Surrogate-model predictions

1. PtSb (10-10)/Sb2Te3 (0001) junction: ML-estimated r2SCAN+rVV10 (remark: this method failed a lab check: work of separation) W_sep 0.3 J/m^2
2. V (110)/Rb2HgO2 (001) junction: ML-estimated r2SCAN+rVV10 (remark: this method failed a lab check: work of separation) W_sep 0.3 J/m^2